README: all listed values are machine-learned estimates of what the stated method would give and should not be cited as calculations or measurements. Some random noise has been added.

Applied to Sb incorporated on the Si sublattice complexed with the Co interstitial in zincblende SiGe (modeled as an ordered alloy), ML-HSE06 gives the E$_{bind}$ (positive = bound) for neutral pair from neutral constituents as about 0.5 eV.
The predicted E_bind for neutral defects (isolated defects minus complex) for substitutional Cu on the Si site next to C in an interstitial position in zincblende SiGe (No. 216, atomically ordered alloy), using ML-HSE06, is 1.53 eV.
In the case of the niobium-boron pair (Nb_Ge–B_i) in zinc-blende Si0.5Ge0.5 (chemically ordered alloy), the binding energy (positive if they attract) (between neutral defects) from ML-HSE06 is 2.17 eV.
Note that the ML-HSE06 neutral-interstitial binding energy for the defect in Si made by adding an interstitial lithium atom to a complex of one vacancy and three Bi on adjoining lattice sites is 0.5 eV.
According to ML-HSE06, the total association energy (energy released when the vacancy and all dopants come together, all species neutral) for the Ga2BV complex in diamond cubic Si (Fd-3m) equals about 3.8 eV.
System: B_Ge–N_Ge in diamond-cubic germanium; functional: ML-HSE06; binding energy (positive if they attract) (between neutral defects): 0.48 eV.
The ML-HSE06 pair binding energy (neutral defects, positive = bound) for Na on Ge's site next to interstitial Ta in zinc-blende SiGe (F-43m, an ordered alloy) is about 2.7 eV.
Estimated binding energy of the complex (neutral pair from neutral constituents, energy released on pairing) for the Li-Ba pair (Li(Ge)–Ba(Ge)) in zinc-blende SiGe (ordered alloy structure) (ML-HSE06): about 1.72 eV.
If you need the interstitial detachment energy (cost of moving the added interstitial far from the cluster, all species neutral) for the Te4V complex in α-Ge with the Zr_i defect attached, ML-HSE06 gives 1.8 eV.
Evaluating the binding energy (neutral pair from neutral constituents, > 0 is attractive) for the Zn_i–Na_i complex in Si with ML-HSE06 gives 0.7 eV.
Going by ML-HSE06, the complex binding energy (energy cost of separating the pair) for neutral defects for the complex formed by a chlorine interstitial and a substitutional nitrogen dopant in germanium should be 2.6 eV.
Method: ML-HSE06; property: binding energy Eb (neutral pair from neutral constituents, positive = bound); structure: Al on Si's site next to Ta on Si's site in diamond cubic Si (Fd-3m); value: 0.9 eV.
Q: What is the ML-HSE06 pair binding energy (neutral defects, isolated defects minus complex) for the Cr interstitial next to the Mn interstitial (Cr$_{\mathrm{i}}$–Mn$_{\mathrm{i}}$) in germanium (Ge)? A: 2.3 eV.
Our ML-HSE06 estimate of the binding energy (positive means attraction) for neutral pair from neutral constituents for the In–Sr complex (InSi–SrSi) in diamond cubic silicon is 0.65 eV.
Applied to an interstitial lithium atom added to the vacancy-dopant cluster MgV in Ge, ML-HSE06 gives the attachment energy (one extra neutral interstitial joining a neutral cluster, positive if bound) as 1.49 eV.
For a Cd-for-Si substitution paired with a Cu-for-Si substitution in zincblende GeSi (ordered arrangement of the alloy atoms), the binding energy (neutral defects, > 0 is attractive) at the ML-HSE06 level of theory is 0.3 eV.
We report the ML-HSE06 binding energy (positive if they attract) (between neutral defects) for the (Zn_Si + Cd_Si) complex in zinc-blende SiGe (F-43m, No. 216, alloy with ordered site occupancy) as about 0.9 eV.
At the ML-HSE06 level, the trap binding energy (last interstitial only, all species neutral, positive if trapped) for an extra aluminum atom between lattice sites bound to the vacancy-dopant cluster In2V in diamond-cubic Ge (Fd-3m) is 3.4 eV.
